formula, symmetry, case, theory, "defect's deepest level, from the nearer band edge [eV]"
PdSi64, No. 215, H_i, "ML-r2SCAN, against HSE06's band edges", 0.249
Mg3HgS4, P-43m, interstitial Li, "ML-r2SCAN, against HSE06's band edges", 0.289
CeTi3O8, No. 36, Sr_Ce, "ML-r2SCAN, against HSE06's band edges", 1.14
zirconium(IV) oxide, No. 14, Lu_Zr, "ML-r2SCAN, against HSE06's band edges", 0.78
MgZn2SnPN5, P21, Ag on Sn's site, "ML-r2SCAN+rVV10, against HSE06's band edges", 1.26
In4As3P, No. 215, O_i, "ML-r2SCAN+rVV10, against HSE06's band edges", 0.125
Ca9Be6In6P16, No. 2, H_i, "ML-r2SCAN+rVV10, against HSE06's band edges", 0.52
YCaI5, No. 12, Na_Ca, "ML-r2SCAN+rVV10, against HSE06's band edges", 0.81
LiSb3O8, P21/c, Mo on Sb's site, "ML-r2SCAN, against HSE06's band edges", 0.97
Sr3Ga3Ge2TaO14, No. 150, Zn_i, "ML-r2SCAN, against HSE06's band edges", 1.47
SiO2, Pm-3m, S on Si's site, "ML-r2SCAN, against HSE06's band edges", 1.79
InB3N4, Cm, Cd on In's site, "ML-r2SCAN, against HSE06's band edges", 0.85
BiTaO4, Pnna, Pb on Bi's site, "ML-r2SCAN, against HSE06's band edges", 1.04
CsYS2, R-3m, P on S's site, "ML-r2SCAN+rVV10, against HSE06's band edges", 1.41
GaB7As6P2, R3m, Tc on As's site, "ML-r2SCAN, against HSE06's band edges", 0.54
YTa3N6, P21/m, interstitial C, "ML-r2SCAN, against HSE06's band edges", 0.367
hafnium titanate, No. 18, H_i, "ML-r2SCAN, against HSE06's band edges", 0.59
Li3AgZn2In2Al2S10, No. 1, P_S, "ML-r2SCAN+rVV10, against HSE06's band edges", 1.28
Cu3ScTe3, No. 148, F_i, "ML-r2SCAN, against HSE06's band edges", 0.137
CuMg2AlS4, No. 31, Ni_Cu, "ML-r2SCAN, against HSE06's band edges", 1.22
GaSBr7, No. 7, N_S, "ML-r2SCAN+rVV10, against HSE06's band edges", 1.35
Sr4SiTeS, No. 166, Cl_i, "ML-r2SCAN+rVV10, against HSE06's band edges", 0.353
Zn3TeS2, No. 9, Br_S, "ML-r2SCAN, against HSE06's band edges", 0.358
Ca4HfZr3S12, No. 146, P_S, "ML-r2SCAN, against HSE06's band edges", 1.17
distrontium stannate, No. 138, N_i, "ML-r2SCAN, against HSE06's band edges", 2.13
magnesium titanium trioxide, No. 161, O_i, "ML-r2SCAN, against HSE06's band edges", 1.97
GaIn3Sb4, No. 215, Mn_Ga, "ML-r2SCAN+rVV10, against HSE06's band edges", 0.097
GdTa3O9, No. 15, Cr_Gd, "ML-r2SCAN, against HSE06's band edges", 1.85
Zn4SeS3, No. 160, Ga_i, "ML-r2SCAN, against HSE06's band edges", 0.89
Sr5Ga6O14, No. 14, Co_Ga, "ML-r2SCAN, against HSE06's band edges", 1.86
Ag2Al2SeS3, No. 5, N_Se, "ML-r2SCAN, against HSE06's band edges", 0.74